Estimated by a model fitted to DFT

| Crystal | Symmetry | Case | Theory | Remark | Transition level (+5/+3) above E$_v$ [eV] |
|---|---|---|---|---|---|
| bixbyite In2O3 | Ia-3 | S on O's site next to interstitial In | ML-HSE06 | shallow levels aren't counted | 0.68 |